Learned estimates of DFT results for possibly hypothetical materials (not calculations):

tetragonal K2MnGe2Se6 [I4/mcm] was studied in ML-r2SCAN+rVV10, where its vibrational Helmholtz free energy at 1000 K equals -462 meV per atom.